Estimated by a model fitted to DFT

| crystal | theory | remark | work of separation W_sep [J/m2] |
|---|---|---|---|
| Ti3Al(0001) (P63/mmc)/Hf3Al3C5(0001) (P63/mmc) | ML-estimated r2SCAN+rVV10 | - | 3.38 |
| Mo2N(001) (I41/amd)/FeSi(110) (P213) | ML-estimated r2SCAN+rVV10 | this method failed a lab check: work of separation | 3.66 |
| SrTiO3(100) (Pm-3m)/SrSe(100) (Fm-3m) | ML-estimated r2SCAN+rVV10 | - | 0.71 |
| La10Si8O3(10-10) (P6/mmm)/ErMg(111) (Pm-3m) | ML-estimated r2SCAN+rVV10 | - | 2.09 |
| Pnma YCuS2(101) on R-3m RbTmS2(10-11) | ML-estimated r2SCAN+rVV10 | - | 0.72 |
| Mo(110) on Ti-terminated Ti5Si3(0001) | ML-estimated r2SCAN+rVV10 | this method has passed no lab check, and failed one on pairs that react | 3.76 |
| ZrGe2(010) (Cmcm)/NdCd(110) (Pm-3m) | ML-estimated r2SCAN+rVV10 | - | 2.46 |
| Co(0001) (P63/mmc)/ScTe(10-11) (P63/mmc) | ML-estimated r2SCAN+rVV10 | - | 2.74 |
| Pm-3m YPd3(100) on Fm-3m Cu(110) | ML-estimated r2SCAN+rVV10 | - | 3.3 |
| YCo5(0001) (P6/mmm)/Nb(110) (Im-3m) | ML-estimated r2SCAN+rVV10 | - | 4.4 |
| Mo(110) on NiGe(011) | ML-estimated r2SCAN+rVV10 | this method has passed no lab check, and failed one on pairs that react | 3.43 |
| R-3m HgIn(01-12) on Pnma IrSi(011) | ML-estimated r2SCAN+rVV10 | - | 1.8 |
| Fm-3m Fe3Si(111) on I4/mmm Sr4As2O(001) | ML-estimated r2SCAN+rVV10 | this method failed a lab check: work of separation | 1.66 |
| Ti5Si4(001) (P41212)/NbRu(101) (P4/mmm) | ML-estimated r2SCAN+rVV10 | - | 4.28 |
| Pbam Y4C5(010) on P-3m1 Sc2C(0001) | ML-estimated r2SCAN+rVV10 | - | 3.02 |
| LaZn(110) (Pm-3m)/RbO(011) (Immm) | ML-estimated r2SCAN+rVV10 | this method failed a lab check: work of separation | 0.61 |
| I-4 BAsO4(100) on Pnnm CaBr2(100) | ML-estimated r2SCAN+rVV10 | - | 0.67 |
| FeRh(111) (Pm-3m)/LaCu2(10-11) (P6/mmm) | ML-estimated r2SCAN+rVV10 | - | 2.98 |
| Lu(10-10) (P63/mmc)/Ti(0001) (P63/mmc) | ML-estimated r2SCAN+rVV10 | - | 3.36 |
| TiS3(001) (P21/m)/RbBr(100) (Fm-3m) | ML-estimated r2SCAN+rVV10 | - | 0.24 |
| PdGe(011) (Pnma)/MgTe2O5(010) (Pbcn) | ML-estimated r2SCAN+rVV10 | this method failed a lab check: work of separation | 0.79 |
| W(111) (Im-3m)/Ba3SnO(111) (Pm-3m) | ML-estimated r2SCAN+rVV10 | - | 2.26 |
| Cccm SrGa2Te4(010) on Immm Sr2PdO3(001) | ML-estimated r2SCAN+rVV10 | - | 0.55 |
| P63/mmc MoTe2(0001) on P-3m1 Mg3Nb6O11(10-10) | ML-estimated r2SCAN+rVV10 | - | 0.56 |
| FeP2(101) (Pnnm)/AlGaAs2(001) (P-4m2) [zincblende (100)] | ML-estimated r2SCAN+rVV10 | - | 1.61 |
| Cu2ZnSiTe4(110) (I-42m)/CuAlTe2(110) (I-42d) | ML-estimated r2SCAN+rVV10 | - | 0.73 |
| CuAl2(110) (I4/mcm)/V3B2(100) (P4/mbm) | ML-estimated r2SCAN+rVV10 | - | 3.96 |
| Pm-3m HoRh(111) on Fddd RuGa2(001) | ML-estimated r2SCAN+rVV10 | this method failed a lab check: work of separation | 3.45 |
| NiSi(111) (Pnma)/Hf3AlN(001) (Cmcm) | ML-estimated r2SCAN+rVV10 | - | 4.67 |
| Pb(100) (Fm-3m)/HfZrO4(001) (P21) [ferroelectric hafnia (100)] | ML-estimated r2SCAN+rVV10 | this method failed a lab check: work of separation | 0.5 |
| Ce(001) on La2SiO5(−101) (X1 oxyorthosilicate structure) | ML-estimated r2SCAN+rVV10 | this method failed a lab check: a work of adhesion's change between two substrates | 1.19 |
| PdAs2(100) (Pa-3)/YB6(110) (Pm-3m) | ML-estimated r2SCAN+rVV10 | - | 1.8 |